Values estimated by a neural network.

According to ML-DFT (r2SCAN), TiV6Mo5 [P3m1] has a F_vib including zero-point energy at 200 K of 22.7 meV/atom.
According to ML-DFT (r2SCAN), MgWO4·H2O [P21/c] has a F_vib including zero-point energy at 200 K of 119.0 meV/atom.
At the ML-DFT (r2SCAN) level, AuAlCr4Se8 [F-43m] shows a F_vib including zero-point energy at 200 K of 10.2 meV/atom.
According to ML-r²SCAN+rVV10, CdTbLiS3 [C2/m] has a F_vib including zero-point energy at 200 K of 11.4 meV/atom.
At the ML-r²SCAN+rVV10 level, SeS [P1] shows a F_vib including zero-point energy at 200 K of 3.8 meV/atom.
At the ML-r²SCAN+U level, Ca2Ni2OF6 [P-1] shows a F_vib including zero-point energy at 200 K of 39.1 meV/atom.
According to ML-r²SCAN+rVV10, Na4HgP2 [R-3m] has a F_vib including zero-point energy at 200 K of 1.7 meV/atom.
At the ML-DFT (r2SCAN) level, Ac2AlP3 [Pnma] shows a F_vib including zero-point energy at 200 K of 12.5 meV/atom.
At the ML-r²SCAN+rVV10 level, SrAu2GeSe2S2 [C2] shows a F_vib including zero-point energy at 200 K of -5.9 meV/atom.
At the ML-r²SCAN+rVV10 level, Al5Se3P3 [Pmm2] shows a F_vib including zero-point energy at 200 K of 33.9 meV/atom.
At the ML-DFT (r2SCAN) level, Ca2Si5P8 [Cc] shows a F_vib including zero-point energy at 200 K of 40.7 meV/atom.
At the ML-r²SCAN+rVV10 level, LiK2CuSe4 [I-4] shows a F_vib including zero-point energy at 200 K of -5.4 meV/atom.
At the ML-DFT (r2SCAN) level, CsRbTiF6 [P312] shows a F_vib including zero-point energy at 200 K of 15.2 meV/atom.
At the ML-r²SCAN+U level, Zn2CoSbO6 [P21/c] shows a F_vib including zero-point energy at 200 K of 55.9 meV/atom.
At the ML-DFT (r2SCAN) level, La4Tm3Zn2In11 [Pm-3m] shows a F_vib including zero-point energy at 200 K of -20.6 meV/atom.
According to ML-DFT (r2SCAN), NiMn2S4 [Imma] has a F_vib including zero-point energy at 200 K of 25.2 meV/atom.